Approximate values from a learned model for materials that may not exist (not simulated directly)

ML-r2SCAN+D3 run on amorphous antimony-sulfur (29 at.% Sb and 71 at.% S) (remark: a learned potential made the glass) finished: energy of formation (E_form) = -0.1 eV/atom
ML-DFT (r2SCAN) run on amorphous La17.3Sc15Si4.2Ta1.9O61.6 (remark: a learned potential made the glass) finished: energy of formation (E_form) = -3.5 eV/atom
ML-DFT (r2SCAN) run on amorphous As64Ta36 oxide (remark: a learned potential made the glass) finished: energy of formation (E_form) = -2.3 eV/atom
ML-DFT (r2SCAN) run on amorphous Mg-doped Sc2O3 (14 cation % Mg) (remark: a learned potential made the glass) finished: energy of formation (E_form) = -3.4 eV/atom
ML-DFT (r2SCAN) run on amorphous Si28.8Ti5.1O62.8N3.3 (remark: a learned potential made the glass) finished: energy of formation (E_form) = -2.8 eV/atom
ML-r2SCAN+D3 run on amorphous germanium-arsenic-selenium (8 at.% Ge, 54 at.% As and 38 at.% Se) (remark: a learned potential made the glass) finished: energy of formation (E_form) = 0.0 eV/atom
ML-r2SCAN+D3 run on amorphous germanium-arsenic-selenium (8 at.% Ge, 17 at.% As and 75 at.% Se) (remark: a learned potential made the glass) finished: energy of formation (E_form) = 0.0 eV/atom
ML-r2SCAN+D3 run on amorphous Ge16Ga25Te47Se12 (remark: a learned potential made the glass) finished: energy of formation (E_form) = -0.2 eV/atom
ML-DFT (r2SCAN) run on amorphous Si73Th27 oxide (remark: a learned potential made the glass) finished: energy of formation (E_form) = -3.1 eV/atom
ML-DFT (r2SCAN) run on amorphous Y-doped GeO2 (4 cation % Y) (remark: a learned potential made the glass) finished: energy of formation (E_form) = -2.1 eV/atom
ML-DFT (r2SCAN) run on amorphous Si84Sr13Y3 oxynitride with 37% N (remark: a learned potential made the glass) finished: energy of formation (E_form) = -2.2 eV/atom
ML-DFT (r2SCAN) run on amorphous Si24.4La6.2Ti3.8O65.6 (remark: a learned potential made the glass) finished: energy of formation (E_form) = -3.1 eV/atom
ML-DFT (r2SCAN) run on amorphous Al72As28 oxynitride with 22% N (remark: a learned potential made the glass) finished: energy of formation (E_form) = -2.4 eV/atom
ML-DFT (r2SCAN) run on amorphous Si22.4Ta12.6O42.2N22.7 (remark: a learned potential made the glass) finished: energy of formation (E_form) = -2.2 eV/atom
ML-DFT (r2SCAN) run on amorphous La17.5Ge15.4Y8.7O35N23.4 (remark: a learned potential made the glass) finished: energy of formation (E_form) = -2.3 eV/atom
ML-DFT (r2SCAN) run on amorphous Si17.3Ti9.8Ta6.8O56.2N9.9 (remark: a learned potential made the glass) finished: energy of formation (E_form) = -2.6 eV/atom
ML-r2SCAN+D3 run on amorphous germanium-arsenic-antimony (35 at.% Ge, 25 at.% As and 40 at.% Sb) (remark: a learned potential made the glass) finished: energy of formation (E_form) = 0.0 eV/atom
ML-r2SCAN+D3 run on amorphous germanium-tellurium-selenium (21 at.% Ge, 43 at.% Te and 36 at.% Se) (remark: a learned potential made the glass) finished: energy of formation (E_form) = 0.0 eV/atom
ML-DFT (r2SCAN) run on amorphous Al48Si28Ta17Mg7 oxide (remark: a learned potential made the glass) finished: energy of formation (E_form) = -3.0 eV/atom
ML-r2SCAN+D3 run on amorphous germanium-silicon-tellurium-selenium (15 at.% Ge, 7 at.% Si, 15 at.% Te and 63 at.% Se) (remark: a learned potential made the glass) finished: energy of formation (E_form) = -0.1 eV/atom
ML-DFT (r2SCAN) run on amorphous Ta10.6Si10Al9.6Ti3O66.8 (remark: a learned potential made the glass) finished: energy of formation (E_form) = -3.0 eV/atom
ML-DFT (r2SCAN) run on amorphous Al17.3Ta11.7La6.4O64.7 (remark: a learned potential made the glass) finished: energy of formation (E_form) = -3.2 eV/atom
ML-DFT (r2SCAN) run on amorphous Si26.6Y8.3Ti2.6O45.6N16.9 (remark: a learned potential made the glass) finished: energy of formation (E_form) = -2.6 eV/atom
ML-DFT (r2SCAN) run on amorphous La2O3–SiO2–TiO2 (40.8 mol% La2O3, 47.9 mol% SiO2, 11.3 mol% TiO2) (remark: a learned potential made the glass) finished: energy of formation (E_form) = -3.5 eV/atom
ML-DFT (r2SCAN) run on amorphous Si39Sc28Al23Mo10 oxynitride with 25% N (remark: a learned potential made the glass) finished: energy of formation (E_form) = -2.6 eV/atom
ML-DFT (r2SCAN) run on amorphous Al22.5Si16.3O50.8N10.4 (remark: a learned potential made the glass) finished: energy of formation (E_form) = -2.7 eV/atom
ML-r2SCAN+D3 run on amorphous silicon-antimony-sulfur (7 at.% Si, 9 at.% Sb and 84 at.% S) (remark: a learned potential made the glass) finished: energy of formation (E_form) = -0.1 eV/atom
ML-DFT (r2SCAN) run on amorphous Sc56As44 oxide (remark: a learned potential made the glass) finished: energy of formation (E_form) = -2.8 eV/atom
ML-DFT (r2SCAN) run on amorphous Si14.7Y10.5Ti9.8O64.9 (remark: a learned potential made the glass) finished: energy of formation (E_form) = -3.2 eV/atom
ML-DFT (r2SCAN) run on amorphous Se65Ta20Mg15 oxynitride with 28% N (remark: a learned potential made the glass) finished: energy of formation (E_form) = -1.7 eV/atom
ML-DFT (r2SCAN) run on amorphous Si32Zr3.3Mg1.5O45.5N17.7 (remark: a learned potential made the glass) finished: energy of formation (E_form) = -2.3 eV/atom
ML-r2SCAN+D3 run on amorphous gallium-aluminum-tellurium-selenium (22 at.% Ga, 8 at.% Al, 44 at.% Te and 26 at.% Se) (remark: a learned potential made the glass) finished: energy of formation (E_form) = -0.3 eV/atom